At the ML-r2SCAN+rVV10 shifted to the HSE06 gap level, ordered CIBr₀.₅Cl₀.₅ (space group R3̄m, #166) shows a direct-transition absorption onset at α = 1 × 10⁴ cm⁻¹ of 4.02 eV.
According to ML-r2SCAN shifted to the HSE06 gap, PbGaF5 (space group Immm) has a direct-transition absorption onset at α = 1 × 10⁴ cm⁻¹ of 6.41 eV.
According to ML-r2SCAN+rVV10 shifted to the HSE06 gap, Cl3 Nd1 Sc1 (space group C2/m, #12) has a direct-transition absorption onset at α = 1 × 10⁴ cm⁻¹ of 1.34 eV.
At the ML-r2SCAN shifted to the HSE06 gap level, Ce1 Li4 S8 Sc3 (space group Pbam, #55) shows a direct-transition absorption onset at α = 1 × 10⁴ cm⁻¹ of 2.20 eV.
At the ML-r2SCAN shifted to the HSE06 gap+SOC level, B2 F2 H4 O6 Pb2 S2 (space group C2/c, #15) shows a direct-transition absorption onset at α = 1 × 10⁴ cm⁻¹ of 4.45 eV.
At the ML-r2SCAN shifted to the HSE06 gap level, Ag2 F15 Ti1 Zn4 (space group P1̄, #2) shows a direct-transition absorption onset at α = 1 × 10⁴ cm⁻¹ of 1.93 eV.
At the ML-r2SCAN+rVV10 shifted to the HSE06 gap level, Cl6 Eu1 Rb1 (space group P3̄1c, #163) shows a direct-transition absorption onset at α = 1 × 10⁴ cm⁻¹ of 1.86 eV.
According to ML-r2SCAN+rVV10 shifted to the HSE06 gap, C₂₁H₁₄BrFO₂ (space group P1̄, #2) has a direct-transition absorption onset at α = 1 × 10⁴ cm⁻¹ of 3.46 eV.
At the ML-r2SCAN shifted to the HSE06 gap+SOC level, Bi1 F6 Fr2 Rb1 (space group Fm3̄m, #225) shows a direct-transition absorption onset at α = 1 × 10⁴ cm⁻¹ of 5.46 eV.
According to ML-r2SCAN shifted to the HSE06 gap, Cd2 Mg1 O6 Te1 (space group Fm3̄m, #225) has a direct-transition absorption onset at α = 1 × 10⁴ cm⁻¹ of 4.02 eV.
According to ML-r2SCAN shifted to the HSE06 gap, At1 Cs1 F2 (space group R3̄m, #166) has a direct-transition absorption onset at α = 1 × 10⁴ cm⁻¹ of 5.35 eV.
At the ML-r2SCAN+U+rVV10 shifted to the HSE06 gap level, ordered Rb₀.₅K₀.₅GaBr₄ (space group C2/m, #12) shows a direct-transition absorption onset at α = 1 × 10⁴ cm⁻¹ of 4.84 eV.